Machine-learned estimates follow: all values approximate what the named method would give, and none is a calculation or measurement. Some random noise has been added.

ML-DFT-r2SCAN puts the segregation energy (dopant energy at the best interface site minus that inside the semiconductor) for zinc at a site normally held by Si at the junction of Zr$_5$Ge$_3$ (Mn5Si3 type) and Si(110) (remark: an idealized interface) at about -1.7 eV.
Turning to Mo(110) on LaScO$_3$(010) (orthorhombic perovskite type) with 1/4 ML of carbon where the two meet (remark: not checked against measurements), the ML-DFT-r2SCAN work of adhesion (energy per area to part the interface into relaxed surfaces, leaving the impurity where the energy is lower) amounts to 1.1 J/m².
For the E$_{bind}$ (neutral pair from neutral constituents, energy cost of separating the pair) for interstitial Na next to interstitial Pd in bixbyite In2O3 (Ia-3), the ML-DFT-HSE06 value is about 0.9 eV.
The ML-DFT-r2SCAN functional places the relaxed work of separation (cost per unit area of detaching the film, with the impurity on the more favourable face) for Ag(111) on ZrN(001) (rock salt type) with fluorine at a coverage of 0.20 ML between them (remark: not checked against measurements) at 0.6 J/m².
Result for As on Si's site next to Cr on Si's site in zinc-blende SiGe (F-43m, an ordered alloy), ML-DFT-HSE06 level, binding energy (positive if they attract) (between neutral defects): 1.4 eV.
The value we adopt for the ML-DFT-HSE06 binding energy (positive if they attract) (between neutral defects) of a vacant O site neighboring a F atom occupying an O lattice site in rhombohedral lanthanum aluminate is -0.3 eV.
According to ML-DFT-HSE06, the incremental binding energy (separate cluster and interstitial minus the combined complex, all neutral) for diamond-cubic Ge containing an interstitial iron atom attached to a complex of one vacancy and four P on adjoining lattice sites equals 3.9 eV.
With exchange and correlation described by ML-DFT-HSE06, the binding energy (positive if they attract) (between neutral defects) for a bromine–gold defect pair (Br_O–Au_Ge) in α-quartz GeO₂ is 4.7 eV.
With exchange and correlation described by ML-DFT-HSE06, the binding energy (positive if they attract) (between neutral defects) for a Ru–Re defect pair (RuSi–ReSi) in diamond cubic elemental silicon (Fd3̄m) is 0.88 eV.
The ML-DFT-HSE06 prediction for the binding energy for neutral defects (positive = bound) of the S_Ge-Sr_Ge associate in diamond-cubic Ge (Fd3̄m) is 2.6 eV.
For a vacancy whose nearest neighbours include three P and one Al in elemental silicon-I (remark: all defects neutral), the total cluster binding energy expected from ML-DFT-HSE06 is 6.43 eV.
The ML-DFT-r2SCAN prediction for the interfacial dopant segregation energy of an extra gold atom between lattice sites located at the Si(111)/Y$_5$Ge$_3$ boundary (remark: an idealized interface) is -2.75 eV.
For an interface between V$_3$Rh (relaxed from COD 1538188) and SiGe(001) containing the gold interstitial (remark: an idealized interface), the dopant segregation energy expected from ML-DFT-r2SCAN is about -3.0 eV.
For the pair binding energy for neutral defects (positive = bound) for a Zn_{La}-O_{i} pair in hexagonal lanthanum sesquioxide, the ML-DFT-HSE06 value is about 0.0 eV.
Question: For interstitial platinum attached to a dopant-vacancy complex of composition Sn2V in Si (elemental silicon), what is the incremental binding energy (separate cluster and interstitial minus the combined complex, all neutral) in ML-DFT-HSE06? Answer: 3.6 eV.
ML-DFT-HSE06 puts the binding energy of the complex (energy cost of separating the pair) for neutral pair from neutral constituents for a N_C-Mo_C pair in diamond (C) at about 4.7 eV.
Q: What is the ML-DFT-r2SCAN energy of segregation (dopant at the optimal interface site minus dopant in the semiconductor) for interstitial chromium at the interface between ReSi (relaxed from COD 4124670) and Si(111) (remark: an idealized interface)? A: -2.0 eV.
